Approximate values: calculated results with some random noise added.

Here the segregation energy ΔE_seg vs. bulk for Ga for Si in plane 2 (site 6, with 2 Ti and 4 Si as neighbours) at a contact of amorphous Ti0.50Si0.50 on Si, wide sample 3 is given by approximate HSE06 (VASP, unrelaxed, spin: True) as -1.4 eV.
When P for Si in plane 4 (site 1, with 4 Si as neighbours) at a contact of amorphous Ti0.33Si0.67 on Si, sample 1 is treated with approximate r²SCAN (VASP, relaxed, force limit: 0.01), the segregation energy ΔE_seg vs. bulk is about -0.43 eV.
Approximate HSE06 + spin-orbit coupling predicts the segregation energy ΔE_seg vs. bulk for the tin dopant occupying germanium site 4, surrounded by 2 Ti, 3 Ge and 1 Si, in the film of an a-Ti₀.₃₃(Si,Ge)0.67-on-Si₀.₅Ge₀.₅ contact (sample 4) to be -0.4 eV.
Evaluating the segregation energy ΔE_seg vs. bulk for the Si₀.₅Ge₀.₅/amorphous Ti₀.₅₀(Si,Ge)0.50 interface (sample 3) with Al in place of Si at site 1 of layer 3 (neighboring atoms: 2 Ge and 2 Si) with approximate r²SCAN (Ansatz, on VASP's structure, k points: 4) gives about -0.55 eV.
Approximate r²SCAN (Ansatz, unrelaxed) | Se for Si in plane 2 (site 1, with 4 Si as neighbours) at a contact of amorphous Ti0.33Si0.67 on Si, sample 3 | segregation energy ΔE_seg vs. bulk | about -0.33 eV
The predicted segregation energy ΔE_seg vs. bulk for substitutional Al on Si site 1 of plane 4, with 4 Si nearest neighbors, in sample 14 of an amorphous Ti₀.₅₀Si₀.₅₀ contact to Si, using approximate r²SCAN (VASP, relaxed, k points: 4), is about -0.68 eV.
For the segregation energy ΔE_seg vs. bulk for P substituting for Si in the film (site 1, 2 Ge and 2 Si neighbors) of the amorphous Ti₀.₅₀(Si,Ge)0.50/Si₀.₅Ge₀.₅ contact (sample 11), the approximate HSE06 + spin-orbit coupling value is about -1.20 eV.
For reference, the approximate HSE06 + spin-orbit coupling segregation energy ΔE_seg vs. bulk for an amorphous Ni₀.₅₀Si₀.₅₀ contact on Si (sample 3) with P in place of the Si atom at site 1 in the film (adjacent to 1 Ni and 3 Si) is -1.02 eV.
We report the approximate r²SCAN (VASP, relaxed, spin orbit: False) segregation energy ΔE_seg vs. bulk for substitutional Sb on Si site 1 of plane 4, with 4 Si nearest neighbors, in sample 14 of an amorphous Ti₀.₅₀Si₀.₅₀ contact to Si as about -0.33 eV.
For a system consisting of Sn for Si in the film (site 3, with 5 Ti and 2 Si as neighbours) at a contact of amorphous Ti0.50Si0.50 on Si, sample 23, the approximate r²SCAN (VASP, relaxed, force limit: 0.01) segregation energy ΔE_seg vs. bulk is about -0.29 eV.
For reference, the approximate HSE06 + spin-orbit coupling segregation energy ΔE_seg vs. bulk for substitutional Sb on Si site 2 (1 Ti and 4 Si neighbours) in plane 1 of the a-Ti₀.₅₀Si₀.₅₀/Si contact (wide sample 9) is -1.17 eV.
